Properties predicted by machine learning for possibly hypothetical materials (not first-principles results).

ML-r2SCAN+U and HSE06 gives CoAsO4 (P21/c) an optical permittivity ε_opt of 4.67.
ML-r2SCAN with hybrid band edges predicts that the a-Ge0.9Sc0.1O1.95/GaN interface (remark: a learned potential made the glass; this method failed a lab check) has a CBM of Ge0.9Sc0.1O1.95 relative to GaN of 1.05 eV.
ML-r²SCAN gives AuCu3Mg4 (Cmmm) a predicted band gap E_g of 0.00 eV.
ML-HSE06 predicts that TiRbCsS3 (C2/m) has a predicted band gap E_g of 2.82 eV.
ML-r2SCAN+rVV10 gives Sn2O3 (Pnma) (at 300 K) a lattice thermal conductivity κ_l in the absence of isotopic disorder of 7.5 W/mK.
ML-r²SCAN gives Rb2TlYF6 (P21/c) an electron effective mass m* of 0.97 m_e.
ML-r²SCAN gives the (Sr_Pt + Pt_Sr) defect complex in Ga4Pt4Sr3 (Immm) (charge: 0) a formation energy of a pair of neighbouring anti-site defects of 3.16 eV.
ML-r2SCAN+rVV10 predicts that tetragonal Cu2CdGeSe4(001) on cubic SiGe(110) (remark: this method failed a lab check) has a work of separation W_sep of 0.79 J/m^2.